# Predictions of a model fitted to DFT

[ML-DFT-r2SCAN] La₂CuNi₃Ga₂ (space group P2/c, #13) (remark: probably metallic, and in good metals electrons carry most of the heat): minimal lattice thermal conductivity (k_min) = 0.648 W/m·K
[ML-DFT-r2SCAN] Hf₂Rh₃Pd₃ (space group C2/c, #15) (remark: probably metallic, and in good metals electrons carry most of the heat): minimal lattice thermal conductivity (k_min) = 0.92 W/m·K
[ML-DFT-r2SCAN] SrLaY₂Ni₂Pt₂Au₄ (space group P-3m1, #164) (remark: probably metallic, and in good metals electrons carry most of the heat): minimal lattice thermal conductivity (k_min) = 0.468 W/m·K
[ML-DFT-r2SCAN] Ho₂Lu₂Al₁₇Cr₈Ru (space group Amm2, #38) (remark: probably metallic, and in good metals electrons carry most of the heat): minimal lattice thermal conductivity (k_min) = 1.13 W/m·K
[ML-DFT-r2SCAN] SrAc₂Ti₃TeIr₂O₁₅ (space group Cm, #8): minimal lattice thermal conductivity (k_min) = 1.26 W/m·K
[ML-DFT-r2SCAN] DyInCu₅Rh (space group C2/m, #12) (remark: probably metallic, and in good metals electrons carry most of the heat): minimal lattice thermal conductivity (k_min) = 0.783 W/m·K
[ML-DFT-r2SCAN] La₅CrSn₃ (space group P-62m, #189) (remark: probably metallic, and in good metals electrons carry most of the heat): minimal lattice thermal conductivity (k_min) = 0.410 W/m·K
[ML-DFT-r2SCAN] Mg₁₃Ge₉Pd₃O₃₃ (space group Cmc2₁, #36): minimal lattice thermal conductivity (k_min) = 1.72 W/m·K
[ML-DFT-r2SCAN] Ca2Co4AlSb3 (space group P-3m1) (remark: probably metallic, and in good metals electrons carry most of the heat): minimal lattice thermal conductivity (k_min) = 0.736 W/m·K
[ML-DFT-r2SCAN] RaVAsO₆ (space group P312, #149): minimal lattice thermal conductivity (k_min) = 1.04 W/m·K
[ML-DFT-r2SCAN] Sr₅Ga₂Bi (space group I4/mcm, #140) (remark: probably metallic, and in good metals electrons carry most of the heat): minimal lattice thermal conductivity (k_min) = 0.376 W/m·K
[ML-DFT-r2SCAN] Rh₅CuPt₆ (space group Immm, #71) (remark: probably metallic, and in good metals electrons carry most of the heat): minimal lattice thermal conductivity (k_min) = 0.92 W/m·K